Learned estimates of DFT results (not first-principles results):

[ML-r2SCAN+rVV10] cubic RbH (100) with a hexagonal Li3P (0001) overlayer, lattice match 2 (remark: this method failed a lab check): work of interfacial separation = 0.51 J/m2
[ML-r2SCAN+U] Cu5Fe5O12 in C2/m: E_f = -1.23 eV/atom
[ML-r2SCAN+rVV10] Ce (111) on zircon-type ZrSiO4 (101) (remark: this method failed a lab check): work of separation (WoS) = 1.79 J/m2
[ML-r2SCAN meta-GGA] Ag5Cd4Sn in I-43d, (110) surface: surface formation energy = 0.64 J/m2
[ML-HSE06 + SOC] Zn0.875Mg0.125O–Mg0.25Cd0.25Zn0.5O heterointerface, strained to ZnO (0001) (remark: this method failed a lab check): CBO (second layer relative to the first layer) = -0.42 eV
[an ML model of a dielectric-dependent hybrid + SOC] SrSnO3–K0.5Ag0.5Ta0.75Sb0.25O3 heterointerface, strained to BaTiO3 (001) (remark: this method failed a lab check): CBO (second layer relative to the first layer) = -0.07 eV
[ML-r2SCAN+U] MnInAsW2O9 in P4/nmm, (100) surface: ionization energy = 6.05 eV
[ML-r2SCAN meta-GGA] Hf2ScSn2PdPt in P4mm: E_f = -0.80 eV/atom
[ML-r2SCAN with HSE06 band edges] MgTi2O2(PO4)2 in P21/c, selenium-on-oxygen substitution (Se_O) (remark: further charges may be stable): (0/-1) thermodynamic transition level above the valence band edge = 4.40 eV
[ML-r2SCAN with HSE06 band edges] Y3Ru3Sb4 in I-43d, antimony monovacancy (V_Sb) (remark: further charges may be stable): (+1/0) thermodynamic transition level above the valence band edge = 0.48 eV
[ML-r2SCAN+rVV10] CdSiP2 in Pmc21, (010) facet: surface formation energy = 0.71 J/m2
[ML-r2SCAN meta-GGA] NaCu6Se4 in R-3m: predicted band gap E_g = 0.00 eV
[ML-r2SCAN+rVV10] pyrochlore Bi2Ru2O7 (110) with a rhombohedral MgTiO3 (0001) overlayer (remark: this method failed a lab check): work of interfacial separation = 1.45 J/m2
[ML-r2SCAN with HSE06 band edges] CdZnTe2 (110)–TiPt8 interface (remark: this method failed a lab check): Schottky barrier height for electrons = 0.57 eV
[ML-r2SCAN with HSE06 band edges] In2TiO5 in Pnma, cobalt-on-indium substitution (Co_In), Δμ at the growth limit of lowest defect ΔH_f (remark: further charges may be stable): formation energy with the Fermi level at midgap = 1.16 eV
[ML-r2SCAN meta-GGA] KZr2S4 in R-3m, neutral sulfur monovacancy (V_S), S-rich: defect formation enthalpy ΔH_f = 4.01 eV
[ML-r2SCAN+rVV10] rhombohedral Ge4As2Te7 (0001) with a hexagonal WC (11-20) overlayer (remark: this method failed a lab check): work of interfacial separation = 1.63 J/m2
[ML-r2SCAN meta-GGA] TaPt on amorphous HfO2 (remark: a learned potential made the glass): unrelaxed work of separation = 3.06 J/m2
[ML-r2SCAN meta-GGA] Hf2MoO4(PO4)2 in Pbcn: CBM effective mass = 4.4 m₀
[ML-r2SCAN with HSE06 band edges] GaN (000-1)–LaSn3 interface (remark: this method failed a lab check): Schottky barrier height for electrons = 1.21 eV
[ML-HSE06 hybrid DFT] AcBiOF4 in P3m1: predicted band gap E_g = 5.50 eV
[ML-r2SCAN+rVV10 with HSE06 band edges] CsTaW3Se2S6 in P63/mmc, Se on W's site, in the growth that favours it most (remark: further charges may be stable): formation energy with the Fermi level at midgap = 3.29 eV
[ML-r2SCAN meta-GGA] In2Ru2O7 in Fd-3m, (111) surface: r²SCAN adsorption energy of OOH = 3.13 eV
[ML-r2SCAN meta-GGA] Zn4InAsSe4 in P21/c, (001) facet, from the bulk band edges: ionization energy = 5.42 eV
[ML-r2SCAN meta-GGA] La3In6CuPt12 in P4/mmm: ħω_p = 3.66 eV
[ML-r2SCAN meta-GGA] Sr23.7B11.2Zr8.2O56.9 glass (remark: a learned potential made the glass): static dielectric constant = 12.5
[ML-r2SCAN meta-GGA] C21H15ClO in Cc, neutral H vacancy, H-rich: defect formation enthalpy ΔH_f = 1.82 eV
[ML-DD-RSH-CAM] SiP2O7 in P63/m, vanadium-on-silicon substitution (remark: further charges may be stable): (0/-1) thermodynamic transition level above the valence band edge = 4.51 eV
[ML-r2SCAN+rVV10] Sr6Ru2OS in Fm-3m: incompressibility = 47.9 GPa
[ML-r2SCAN meta-GGA] Li3NpPu2S6 in C2/m: effective mass (holes) = 2.68 m₀
[ML-r2SCAN+U] HfTi7Re8O28 in C2: E_f = -2.42 eV/atom
[ML-r2SCAN+rVV10] C in P63/mmc, dilute rhodium substitutional (Rh_C): solution energy referenced to the solute's elemental chemical potential = 3.62 eV